Machine-learning estimates, not calculations

Compound & Symmetry & System & Functional & Remark & Result \\
\hline
zinc-blende BN & - & complex of Sr on the B sublattice and the B_N substitutional defect at nearest-neighbour separation & estimated HSE06 & - & binding energy associated with B_N(0) + Sr_B(-1) → B_N–Sr_B(-1) 1.2 eV \\
ZB GaAs & - & Si_As-Y_Ga pair & ML-estimated HSE06 & - & binding energy (Fermi level at the conduction band's bottom) -0.12 eV \\
zinc-blende CdTe & - & interstitial Sn atom, q = 0 & estimated HSE06 & - & migration enthalpy 0.64 eV \\
diamond cubic Si & Fd-3m & Na_i interstitial beside an extra, interstitial C atom & surrogate HSE06 & shallow levels aren't counted & energy of the +1/0 transition above the valence band top 0.59 eV \\
polar orthorhombic HfO2 & - & complex of a Zr atom occupying a Hf site and an extra, interstitial Mn atom & ML-estimated HSE06 & shallow levels aren't counted & -2/-3 thermodynamic level (from VBM) 5.67 eV \\
zinc-blende InP & - & Mn on In's site next to Sr on In's site & ML-HSE06 & shallow levels aren't counted & -1/-2 charge-state transition energy above the VBM 0.88 eV \\
AlN & P63mc & Ti atom at an interstitial site with charge +3, wurtzite & ML-predicted r2SCAN & - & migration barrier 2.13 eV \\
beta-Ga2O3 & - & complex of lithium at a gallium site and a vacant gallium site & estimated HSE06 & - & pair binding energy (Li_Ga(-1) + v_Ga(-1) → Li_Ga–v_Ga(-2)) 0.46 eV \\